ML-HSE06 hybrid DFT gives HgZnTe₂ (Pmn2₁) an electronic permittivity of 9.1. ML-r2SCAN meta-GGA predicts that the (010) surface of Y2GaP (Cmcm) has an adsorption energy of CO by r2SCAN of -1.51 eV. ML-r2SCAN meta-GGA predicts that the (112) surface of Ce2Nd2O7 (Cmcm) has a surface energy of 0.90 J/m2. ML-r2SCAN meta-GGA predicts that amorphous Al₀.₇B₀.₂₃Si₀.₀₇O₀.₆₁N₀.₆₁ (remark: a learned potential made the glass) has a static dielectric constant of 8.5.